{"formula": "LaIrGeO", "sg": "P4/nmm, no. 129", "case": "(113) surface plane", "xc": "ML-DFT-r2SCAN", "surface energy [J/m2]": 1.18}
{"formula": "LuNb3S6", "sg": "P6322, no. 182", "case": "(0001) surface plane", "xc": "ML-RPBE", "adsorption energy of CO by RPBE [eV]": -0.84}
{"formula": "Mn8Sb15PO33", "sg": "Pm", "case": "neutral O vacancy, O-rich", "xc": "ML-r2SCAN+U", "formation energy [eV]": 2.33}
{"formula": "MnCl2·4H2O", "sg": "Pbcn, no. 60", "xc": "ML-r2SCAN+rVV10", "electron effective mass [m_e]": 0.47}
{"formula": "amorphous Ge45Si17S38", "xc": "ML-r2SCAN+D3", "remark": "a learned potential made the glass", "formation energy [eV/atom]": -0.18}
{"formula": "Na8P3H4N3O6", "sg": "P21/c, no. 14", "case": "(10-1) surface plane, from the bulk band edges", "xc": "ML-DFT-HSE06", "ionization potential [eV]": 5.26}
{"formula": "CoCrWO6", "sg": "P42nm", "case": "(100) surface, from the bulk band edges", "xc": "ML-r2SCAN+U", "ionization potential [eV]": 7.51}
{"formula": "ScSe(100) [Fm-3m] grown on MgSe2(100) [Pa-3]", "xc": "ML-r2SCAN+rVV10", "remark": "this method failed a lab check", "work of separation [J/m²]": 1.25}
{"formula": "Sr11Ga7P13", "sg": "P-62c", "xc": "ML-DFT-r2SCAN", "remark": "without LO-TO splitting", "highest zone-center phonon [cm-1]": 349}
{"formula": "In2O3-SnO2-SiO2 glass (molar ratio 41.8:35.5:22.7)", "xc": "ML-r2SCAN+rVV10", "remark": "a learned potential made the glass", "density [g/cm³]": 6.11}
{"formula": "double perovskite Sr2HoSbO6", "xc": "ML-DFT-r2SCAN", "electron effective mass [m_e]": 0.48}
{"formula": "1L InSe in contact with AuAl2(111)", "xc": "ML-r2SCAN+rVV10", "unrelaxed work of separation [J/m²]": 0.50}
{"formula": "Sr2MgMoO6 double perovskite", "sg": "P21/c, no. 14", "xc": "ML-r2SCAN+U", "shear modulus [GPa]": 77}
{"formula": "AgCuHgSiS4", "sg": "I-4, no. 82", "case": "Mg_Cu", "xc": "ML-r2SCAN with HSE06 band edges", "remark": "further charges may be stable", "transition level above valence band (+1/0) [eV]": 1.41}
{"formula": "HfMgWO6", "sg": "P-1, no. 2", "xc": "ML-DFT-r2SCAN", "predicted band gap [eV]": 3.62}
{"formula": "Mg2RuPt9", "sg": "P4/mmm", "xc": "ML-DFT-r2SCAN", "resistivity at 300 K [μΩ cm]": 28.7}
{"formula": "GaSe(0001) [P-6m2]/ZnSe(110) [F-43m] heterostructure", "xc": "ML-r2SCAN+rVV10 with HSE06 band edges", "valence offset (film less substrate) [eV]": 0.69}
{"formula": "CaCr2As2", "sg": "I4/mmm", "case": "(001) surface", "xc": "ML-DFT-r2SCAN", "work function [eV]": 2.24}
{"formula": "Al0.375In0.625As/AlSb, strained to InP (001)", "xc": "ML-HSE06 + SOC", "remark": "this method failed a lab check", "electron barrier from the first layer into the second [eV]": 0.54}
{"formula": "film of TiRu on Ge(110)", "xc": "ML-DFT-r2SCAN", "interface energy [J/m²]": 1.03}
{"formula": "CaNiAsN", "sg": "P4/nmm, no. 129", "xc": "ML-DFT-r2SCAN", "predicted band gap [eV]": 0.00}
{"formula": "CsZnBr3", "sg": "Pnma", "case": "interstitial Br", "xc": "ML-DFT-HSE06", "remark": "further charges may be stable", "transition level above valence band (0/-1) [eV]": 1.86}
{"formula": "film of Sc5Si3 on GaN(000-1)", "xc": "ML-DFT-r2SCAN", "interface energy [J/m²]": -0.58}
{"formula": "GdCo3ZnB", "sg": "P6/mmm", "case": "(10-10) surface", "xc": "ML-DFT-r2SCAN", "work function [eV]": 3.73}